Rough figures, taken from calculations and perturbed at random.

If you need the (+2/+1) thermodynamic transition level above the valence band edge for Al(Y)–Al(Y) in cubic O₃Y₂ (No. 206) (remark: the host may rearrange around Al_Y–Al_Y(+2)), approximate HSE06 gives 0.67 eV.
For a system consisting of Hf(Si)–V(N) in beta-N₄Si₃, the approximate HSE06 (−1/−2) thermodynamic transition level above the valence band edge is about 4.7 eV.
Estimated (0/−2) thermodynamic transition level above the valence band edge for Si(Hf)–V(Hf) in HfO₂ (No. 29) (remark: the host may rearrange around Si_Hf–v_Hf(0); the host may rearrange around Si_Hf–v_Hf(-2)) (approximate HSE06): 1.74 eV.
Here the (+1/0) thermodynamic transition level above the valence band edge for Mg on C's site in C (Fd-3m) is given by approximate r2SCAN as 1.30 eV.
The short answer is that the approximate r2SCAN (0/−2) thermodynamic transition level above the valence band edge for Ga(Si)–Cuᵢ in alpha-quartz O₂Si (remark: the host may rearrange around Ga_Si–Cu_i(-2)) is about 5.6 eV.
For the (−3/−4) thermodynamic transition level above the valence band edge for W on Hf's site next to interstitial O in monoclinic HfO2 (P21/c) (remark: the host may rearrange around W_Hf–O_i(-3); the host may rearrange around W_Hf–O_i(-4)), the approximate r2SCAN value is 4.2 eV.
What does approximate PBE0 give for the (−1/−2) thermodynamic transition level above the valence band edge of Nb(Zr)–Y(Zr) in monoclinic O₂Zr? about 5.19 eV.
Approximate PBE0 | La on Hf's site next to Sn on Hf's site in monoclinic HfO2 (P21/c) (remark: the host may rearrange around La_Hf–Sn_Hf(+1)) | (+1/0) thermodynamic transition level above the valence band edge | about 0.50 eV
In approximate PBE0, the (−2/−3) thermodynamic transition level above the valence band edge associated with Ga on Al's site next to a vacancy of Al in wurtzite AlN (P63mc) (remark: Ga_Al–v_Al can rearrange into a lower defect) is about 3.1 eV.
Approximate HSE06 | Mg on Al's site in α-Al2O3 (R-3c) | (+1/0) thermodynamic transition level above the valence band edge | -0.09 eV
For the (+1/0) thermodynamic transition level above the valence band edge for Sc(Zr)–V(O) in m-O₂Zr, the approximate HSE06 value is 4.12 eV.
For V(C)–V(C) in 4H-CSi, we find the approximate r2SCAN (+3/+2) thermodynamic transition level above the valence band edge to be 0.19 eV.
